Formula; Symmetry; Case; Theory; Remark; E(0/−1) - E_VBM [eV]
ZnGeAsP; Cc; Hf atom occupying a Zn lattice site (Hf(Zn)); ML-r2SCAN with HSE06 band edges; further charges may be stable; 1.58
Ba4Ga2O7; P2_1/c; Fr atom occupying a Ba lattice site (Fr(Ba)); ML-DD-RSH-CAM; further charges may be stable; 2.08
ordered Al1.5In0.5S3; R3; Mg atom occupying an Al lattice site (Mg(Al)); ML-r2SCAN with HSE06 band edges; further charges may be stable; 0.37
Ba2GaGeN; P2_1/m; K atom occupying a Ba lattice site (K(Ba)); ML-hybrid DFT (HSE06); further charges may be stable; 0.00
CsAs2Se3; Pnma; Ru atom occupying a Se lattice site (Ru(Se)); ML-DD-RSH-CAM; further charges may be stable; 1.42
Ag2MgGeSe4; I-4; Mg on the Ge site (Mg(Ge)); ML-hybrid DFT (HSE06); further charges may be stable; 0.40
Cs2KYAs2; Ibam; Sr atom occupying a Cs lattice site (Sr(Cs)); ML-r2SCAN+rVV10 with HSE06 band edges; further charges may be stable; 1.85
InAsS4; I-4; Mg atom occupying an In lattice site (Mg(In)); ML-r2SCAN+rVV10 with HSE06 band edges; further charges may be stable; 0.73
Ba2Mg(BO3)2; R-3m; K on Ba's site; ML-DD-RSH-CAM; further charges may be stable; 1.53
La2P4O9; P-1; missing O atom (v(O)); ML-DD-RSH-CAM; further charges may be stable; 4.52
TmAgO2; P212121; Fe on Tm's site; ML-hybrid DFT (HSE06); "further charges may be stable; 4f levels left out"; 1.56
ordered In0.75Ga0.25P; P-43m; N atom occupying a P lattice site (N(P)); ML-r2SCAN with HSE06 band edges; further charges may be stable; 1.76
MgZn9Cd2Te12; P-42m; missing Te atom (v(Te)); ML-r2SCAN+rVV10 with HSE06 band edges; further charges may be stable; 1.64
Sr3MgPtO6; R-3c; In on Sr's site; ML-r2SCAN with HSE06 band edges; further charges may be stable; 2.50
Ca5Ge3O11; P-1; Ru on Ca's site; ML-r2SCAN with HSE06 band edges; further charges may be stable; 4.17
GeSeS; P2_1/c; Al atom occupying a Ge lattice site (Al(Ge)); ML-hybrid DFT (HSE06); further charges may be stable; 0.58
ScAmO3; Pnma; O vacancy; ML-r2SCAN with HSE06 band edges; further charges may be stable; 2.89
MgAl2GeN4; I-42m; Al on Ge's site; ML-r2SCAN with HSE06 band edges; further charges may be stable; 1.12
C10H12O4N2; P-1; missing C atom (v(C)); ML-hybrid DFT (HSE06); further charges may be stable; 3.57
silver tellurite; P2_1/c; missing Ag atom (v(Ag)); ML-hybrid DFT (HSE06); further charges may be stable; 0.35
BAsO4; P3121; C on O's site; ML-hybrid DFT (HSE06); further charges may be stable; 4.46
KBa2Si3O8(OH); P-1; missing H atom (v(H)); ML-DD-RSH-CAM; further charges may be stable; 3.32
AgAlTeSe; I2_12_12_1; missing Te atom (v(Te)); ML-hybrid DFT (HSE06); further charges may be stable; 1.44
NaBaB9O15; R3c; missing B atom (v(B)); ML-DD-RSH-CAM; further charges may be stable; 4.80